{"formula": "a-Zn₀.₈Ga₀.₂O₁.₁/WSe₂ monolayer interface", "xc": "ML-r²SCAN with hybrid band edges", "remark": "a learned potential made the glass; this method failed a lab check", "conduction band offset (insulator relative to the semiconductor) [eV]": -0.27}
{"formula": "a-Si₀.₉Ge₀.₁O₂/Ge interface", "xc": "ML-r²SCAN with hybrid band edges", "remark": "a learned potential made the glass; this method failed a lab check", "conduction band offset (insulator relative to the semiconductor) [eV]": 3.96}
{"formula": "a-LaO₀.₉₁N₀.₃₉/GaN interface", "xc": "ML-r²SCAN with hybrid band edges", "remark": "a learned potential made the glass; this method failed a lab check", "conduction band offset (insulator relative to the semiconductor) [eV]": 0.48}
{"formula": "a-Nb₀.₆Tb₀.₄O₂.₁/AlGaAs₂ interface", "xc": "ML-r²SCAN with hybrid band edges", "remark": "a learned potential made the glass; this method failed a lab check; 4f levels left out", "conduction band offset (insulator relative to the semiconductor) [eV]": 0.24}
{"formula": "a-Si₀.₈Lu₀.₂O₁.₁₆N₀.₅/4H-SiC interface", "xc": "ML-r²SCAN with hybrid band edges", "remark": "a learned potential made the glass; this method failed a lab check", "conduction band offset (insulator relative to the semiconductor) [eV]": 1.98}
{"formula": "amorphous Hf0.9Si0.1O2 on 4H-SiC", "xc": "ML-r²SCAN with hybrid band edges", "remark": "a learned potential made the glass; this method failed a lab check", "conduction band offset (insulator relative to the semiconductor) [eV]": 1.08}
{"formula": "amorphous ZnO on GaAs", "xc": "ML-r²SCAN with hybrid band edges", "remark": "a learned potential made the glass; this method failed a lab check", "conduction band offset (insulator relative to the semiconductor) [eV]": -0.55}
{"formula": "a-Hf₂Ta₂O₉/WSe₂ monolayer interface", "xc": "ML-r²SCAN with hybrid band edges", "remark": "a learned potential made the glass; this method failed a lab check", "conduction band offset (insulator relative to the semiconductor) [eV]": 0.77}
{"formula": "amorphous Ti0.8Sr0.2O1.31N0.33 on 4H-SiC", "xc": "ML-r²SCAN with hybrid band edges", "remark": "a learned potential made the glass; this method failed a lab check", "conduction band offset (insulator relative to the semiconductor) [eV]": -0.61}
{"formula": "a-Zr₀.₇Al₀.₃O₁.₁₃N₀.₄₈/GaAs interface", "xc": "ML-r²SCAN with hybrid band edges", "remark": "a learned potential made the glass; this method failed a lab check", "conduction band offset (insulator relative to the semiconductor) [eV]": 1.13}
{"formula": "amorphous Si0.8Ga0.2O1.9 on Si", "xc": "ML-r²SCAN with hybrid band edges", "remark": "a learned potential made the glass; this method failed a lab check", "conduction band offset (insulator relative to the semiconductor) [eV]": 2.13}
{"formula": "a-Si₀.₉Pr₀.₁O₁.₁₉N₀.₅₁/GaN interface", "xc": "ML-r²SCAN with hybrid band edges", "remark": "a learned potential made the glass; this method failed a lab check; 4f levels left out", "conduction band offset (insulator relative to the semiconductor) [eV]": 3.13}
{"formula": "amorphous Y0.9Sc0.1O1.5 on InGaAs2", "xc": "ML-r²SCAN with hybrid band edges", "remark": "a learned potential made the glass; this method failed a lab check", "conduction band offset (insulator relative to the semiconductor) [eV]": 2.58}
{"formula": "a-Ti₂Al₂O₇/Ge interface", "xc": "ML-r²SCAN with hybrid band edges", "remark": "a learned potential made the glass; this method failed a lab check", "conduction band offset (insulator relative to the semiconductor) [eV]": 1.61}
{"formula": "a-Mg₀.₈Ga₀.₂O₁.₁/4H-SiC interface", "xc": "ML-r²SCAN with hybrid band edges", "remark": "a learned potential made the glass; this method failed a lab check", "conduction band offset (insulator relative to the semiconductor) [eV]": -0.40}
{"formula": "a-Sc₀.₉V₀.₁O₁.₆/GaN interface", "xc": "ML-r²SCAN with hybrid band edges", "remark": "a learned potential made the glass; this method failed a lab check", "conduction band offset (insulator relative to the semiconductor) [eV]": 1.36}
{"formula": "a-Zr₀.₆La₀.₄O₁.₈/SiGe interface", "xc": "ML-r²SCAN with hybrid band edges", "remark": "a learned potential made the glass; this method failed a lab check", "conduction band offset (insulator relative to the semiconductor) [eV]": 1.97}
{"formula": "a-Sc₀.₈Ta₀.₂Se₁.₂₄N₀.₃₁/GaN interface", "xc": "ML-r²SCAN with hybrid band edges", "remark": "a learned potential made the glass; this method failed a lab check", "conduction band offset (insulator relative to the semiconductor) [eV]": 0.83}
{"formula": "a-B₀.₇Ge₀.₃O₁.₆₅/Si₃Ge interface", "xc": "ML-r²SCAN with hybrid band edges", "remark": "a learned potential made the glass; this method failed a lab check", "conduction band offset (insulator relative to the semiconductor) [eV]": 2.75}
{"formula": "amorphous CaHfO3 on GaN", "xc": "ML-r²SCAN with hybrid band edges", "remark": "a learned potential made the glass; this method failed a lab check", "conduction band offset (insulator relative to the semiconductor) [eV]": 1.76}
{"formula": "amorphous Nb0.7Pt0.3O2.35 on GaN", "xc": "ML-r²SCAN with hybrid band edges", "remark": "a learned potential made the glass; this method failed a lab check", "conduction band offset (insulator relative to the semiconductor) [eV]": 0.73}
{"formula": "amorphous Y0.6Ta0.4O1.9 on Si3Ge", "xc": "ML-r²SCAN with hybrid band edges", "remark": "a learned potential made the glass; this method failed a lab check", "conduction band offset (insulator relative to the semiconductor) [eV]": 1.55}
{"formula": "a-Ge₀.₈Al₀.₂O₁.₉/3C-SiC interface", "xc": "ML-r²SCAN with hybrid band edges", "remark": "a learned potential made the glass; this method failed a lab check", "conduction band offset (insulator relative to the semiconductor) [eV]": 0.96}
{"formula": "amorphous Zr0.9B0.1O1.19N0.51 on GaN", "xc": "ML-r²SCAN with hybrid band edges", "remark": "a learned potential made the glass; this method failed a lab check", "conduction band offset (insulator relative to the semiconductor) [eV]": 0.75}
{"formula": "a-Ga₀.₉Al₀.₁O₀.₉₁N₀.₃₉/GaN interface", "xc": "ML-r²SCAN with hybrid band edges", "remark": "a learned potential made the glass; this method failed a lab check", "conduction band offset (insulator relative to the semiconductor) [eV]": 0.26}
{"formula": "a-Al₀.₆Sn₀.₄O₁.₇/4H-SiC interface", "xc": "ML-r²SCAN with hybrid band edges", "remark": "a learned potential made the glass; this method failed a lab check", "conduction band offset (insulator relative to the semiconductor) [eV]": -0.98}
{"formula": "a-GaO₁.₀₉N₀.₂₇/4H-SiC interface", "xc": "ML-r²SCAN with hybrid band edges", "remark": "a learned potential made the glass; this method failed a lab check", "conduction band offset (insulator relative to the semiconductor) [eV]": -1.21}
{"formula": "a-Ge₀.₉Ba₀.₁O₁.₆₃N₀.₁₈/4H-SiC interface", "xc": "ML-r²SCAN with hybrid band edges", "remark": "a learned potential made the glass; this method failed a lab check", "conduction band offset (insulator relative to the semiconductor) [eV]": -0.05}
{"formula": "a-Y₀.₇La₀.₃O₁.₅/GaN interface", "xc": "ML-r²SCAN with hybrid band edges", "remark": "a learned potential made the glass; this method failed a lab check", "conduction band offset (insulator relative to the semiconductor) [eV]": 1.52}
{"formula": "a-Nb₀.₆Ti₀.₄O₁.₇/GaN interface", "xc": "ML-r²SCAN with hybrid band edges", "remark": "a learned potential made the glass; this method failed a lab check", "conduction band offset (insulator relative to the semiconductor) [eV]": 0.57}
{"formula": "a-Ga₀.₆Lu₀.₄O₀.₉₁As₀.₃₉/GaN interface", "xc": "ML-r²SCAN with hybrid band edges", "remark": "a learned potential made the glass; this method failed a lab check", "conduction band offset (insulator relative to the semiconductor) [eV]": 0.60}
{"formula": "amorphous NbAlO4 on GaN", "xc": "ML-r²SCAN with hybrid band edges", "remark": "a learned potential made the glass; this method failed a lab check", "conduction band offset (insulator relative to the semiconductor) [eV]": 1.35}